{"compound": "hexagonal BaBeGe", "space_group": "P63/mmc, hexagonal", "system": "(10-10)-oriented surface", "method": "ML-r2SCAN", "DFT-r2SCAN HCOO adsorption energy [eV]": -3.18}
{"compound": "melt-quenched amorphous SiSbSe (atomic ratio Si:Sb:Se = 39:4:57)", "method": "ML-r2SCAN+D3", "remark": "a learned potential made the glass", "formation energy [eV atom⁻¹]": -0.30}
{"compound": "monoclinic AgBeGaS3", "space_group": "Cm, monoclinic", "method": "ML-r2SCAN+rVV10", "bulk modulus K [GPa]": 81}
{"compound": "hexagonal Tm2IrGa3", "space_group": "P63/mmc, hexagonal", "method": "ML-r2SCAN", "plasma energy ħω_p [eV]": 2.53}
{"compound": "diamond(001) contacted by Ti2Ga3", "method": "ML-r2SCAN with HSE06 band edges", "remark": "this method failed a lab check", "n-type Schottky barrier [eV]": 3.82}
{"compound": "hexagonal MnS", "space_group": "P63/mmc, hexagonal", "system": "pair of Mn_S and S_Mn antisite defects, charge: 0", "method": "ML-r2SCAN+rVV10", "formation energy of a pair of neighbouring anti-site defects [eV]": 8.44}
{"compound": "orthorhombic WCoB2", "space_group": "Pmna, orthorhombic", "method": "ML-r2SCAN", "intrinsic resistivity at 300 K [μΩ-cm]": 24.8}
{"compound": "melt-quenched amorphous Y–Si–O (32.6 at.% Y, 6.2 at.% Si and 61.2 at.% O)", "method": "an ML model of a learned potential", "density ρ [g/cm3]": 4.73}
{"compound": "tetragonal KN3(001)/trigonal Ac2O3(0001) heterostructure", "method": "ML-r2SCAN+rVV10 with HSE06 band edges", "VBO (KN3 relative to Ac2O3) [eV]": -0.50}
{"compound": "orthorhombic Ag2SiTe2Se", "space_group": "Cmc21, orthorhombic", "method": "ML-r2SCAN+rVV10", "remark": "without LO-TO splitting", "highest optical phonon frequency at Γ [cm-1]": 385}
{"compound": "MgS0.875Se0.125/ZnS0.375Se0.625 heterostructure, coherently strained to (001)-oriented GaAs", "method": "ML-HSE06 + SOC", "remark": "this method failed a lab check", "VBO (MgS0.875Se0.125 relative to ZnS0.375Se0.625) [eV]": -1.28}
{"compound": "monoclinic C8H10N8O2", "space_group": "P21/c, monoclinic", "method": "ML-r2SCAN+rVV10", "CBM effective mass [m₀]": 5.5}